Estimates for ideal, clean interfaces

formula  theory  remark  work of separation W_sep [J m-2]
orthorhombic VB (111)/orthorhombic YSi (001) junction  surrogate r²SCAN+rVV10  -  2.59
Al (001) on a Ti-terminated Ti3SiC2 (0001) substrate  surrogate r²SCAN+rVV10  this method has passed no lab check, and failed one on pairs that react  4
cubic NbC (100)/rhombohedral CaCN2 (01-12) junction  surrogate r²SCAN+rVV10  this method failed a lab check: work of separation  0.8
CuAu-type NbIr (101)/trigonal CaCd2Sb2 (01-11) junction  surrogate r²SCAN+rVV10  this method failed a lab check: work of separation  1.84
polar orthorhombic ZrO2 (110)/monoclinic ZrS3 (001) junction  surrogate r²SCAN+rVV10  -  0.58
triclinic HfZrO4 (001) [baddeleyite (001)]/B1 NaI (100) junction  surrogate r²SCAN+rVV10  -  0.4
hexagonal Ru2B3 (10-10)/orthorhombic CuSe2 (010) junction  surrogate r²SCAN+rVV10  -  1.84
Fm-3m GeTe(110) on Cc Cu2SiS3(010)  surrogate r²SCAN+rVV10  -  0.38
tetragonal MoO2 (001)/cubic ZrN (100) junction  surrogate r²SCAN+rVV10  -  2.78
cubic HfRu (100)/cubic Cs2PbCl6 (100) junction  surrogate r²SCAN+rVV10  this method failed a lab check: work of separation  1.94
Fd-3m C(110) on Pnma YScO3(100)  surrogate r²SCAN+rVV10  -  1.34
orthorhombic Cu3Sn (001)/rhombohedral UO2F2 (0001) junction  surrogate r²SCAN+rVV10  this method failed a lab check: work of separation  0.35